Calculated results with some random noise added

monoclinic HfO2, Ca on Hf's site next to Y on Hf's site | approximate HSE06 (remark: the host may rearrange around Ca_Hf–Y_Hf(0); the host may rearrange around Ca_Hf(0)) | energy released by the reaction Ca_Hf(0) + Y_Hf(0) → Ca_Hf–Y_Hf(0): 1.23 eV
β-Ga2O3 in C2/m, Al_Ga-Zn_Ga complex | approximate HSE06 | binding energy for all-neutral constituents: 0.25 eV
3C-SiC, O on C's site next to interstitial H | approximate HSE06 | complex binding energy for total charge +3: -1.15 eV